LaAlTeO6 in P312 by ML-r2SCAN+U => high-frequency relative permittivity 3.5
Y3Ge2S in Immm, (105) surface by ML-DFT (r2SCAN) => surface formation energy 0.9 J/m²
glassy Hf0.59Lu0.41O0.718N0.718 by ML-r2SCAN+rVV10 (remark: a learned potential made the glass) => E-modulus 144 GPa
A15 chromium, single germanium impurity atom by ML-DFT (r2SCAN) => E_sol relative to the pure solute element 0.1 eV
Ba2Zr3S8 in C2/m by ML-r2SCAN+rVV10 => conduction-band effective mass 1.0 mₑ
Rh(111) on diamond-structured C(001) by ML-r2SCAN+rVV10 (remark: this method failed a lab check) => work of separation 4.1 J/m²
IrNi3Sc2Si4 in P-4m2, (001) surface plane by ML-DFT (r2SCAN) => vacuum work function 3.4 eV
AlNb4Sb2 in I4/mcm by ML-DFT (r2SCAN) => ωp 2.7 eV